Ag2RhF6 (space group #58) was studied in ML-DFT-r2SCAN, where its hydrostatic bulk modulus equals 25 GPa.
CaIr2Sb2 (space group #129) was studied in ML-DFT-r2SCAN, where its hydrostatic bulk modulus equals 128 GPa.
Within ML-DFT-r2SCAN, LaY4Ga (space group #123) is found to have a hydrostatic bulk modulus of 43 GPa.
Y2Tl3Sn4Pt3 (space group #166) was studied in ML-DFT-r2SCAN, where its hydrostatic bulk modulus equals 66 GPa.
Within ML-DFT-r2SCAN, BiMg2O2(PO4) (space group Pnma) is found to have a hydrostatic bulk modulus of 93 GPa.
Within ML-r2SCAN+U, InCr2O4 (space group I41/amd) is found to have a hydrostatic bulk modulus of 168 GPa.
SrCo2Zn9 (space group #191) was studied in ML-DFT-r2SCAN, where its hydrostatic bulk modulus equals 83 GPa.
Within ML-DFT-r2SCAN, La2AgAl3 (space group #194) is found to have a hydrostatic bulk modulus of 70 GPa.
Mo2Zn2C (space group #194) was studied in ML-DFT-r2SCAN, where its hydrostatic bulk modulus equals 182 GPa.
Within ML-DFT-r2SCAN, ordered SrIn0.5Al0.5 (space group #11) is found to have a hydrostatic bulk modulus of 28 GPa.
La4CoIn3 (space group #123) was studied in ML-DFT-r2SCAN, where its hydrostatic bulk modulus equals 51 GPa.
Sc2SiC (space group #194) was studied in ML-DFT-r2SCAN, where its hydrostatic bulk modulus equals 114 GPa.
Within ML-DFT-r2SCAN, Zr2Ni2Sn (space group #136) is found to have a hydrostatic bulk modulus of 144 GPa.
Within ML-DFT-r2SCAN, Zr3Ru8Cu (space group #160) is found to have a hydrostatic bulk modulus of 223 GPa.
Ce2NiAuGe4 (space group #11) was studied in ML-DFT-r2SCAN, where its hydrostatic bulk modulus equals 91 GPa.
Within ML-DFT-r2SCAN, Ca4Cu6F19 (space group I23) is found to have a hydrostatic bulk modulus of 63 GPa.
Zr5Ag4Al (space group #123) was studied in ML-DFT-r2SCAN, where its hydrostatic bulk modulus equals 110 GPa.
Within ML-DFT-r2SCAN, ScAlCuZn (space group #216) is found to have a hydrostatic bulk modulus of 105 GPa.
Within ML-DFT-r2SCAN, Cr2Fe21B6 (space group #225) is found to have a hydrostatic bulk modulus of 180 GPa.
Within ML-DFT-r2SCAN, CrPt4Zn3 (space group P4/mmm) is found to have a hydrostatic bulk modulus of 194 GPa.
Ce18Nb5SbO42 (space group #15) was studied in ML-DFT-r2SCAN, where its hydrostatic bulk modulus equals 132 GPa.
Within ML-r2SCAN+U, BaCu4VO(AsO4)4 (space group #90) is found to have a hydrostatic bulk modulus of 71 GPa.
Fe3ZnTi4 (space group #123) was studied in ML-DFT-r2SCAN, where its hydrostatic bulk modulus equals 125 GPa.
Ca3WN4 (space group #121) was studied in ML-DFT-r2SCAN, where its hydrostatic bulk modulus equals 91 GPa.